{"formula": "GaCu4SiPd12", "sg": "Pnma", "case": "(210) surface", "xc": "ML-RPBE", "hydrogen adsorption energy calculated with the RPBE functional [eV]": -0.38}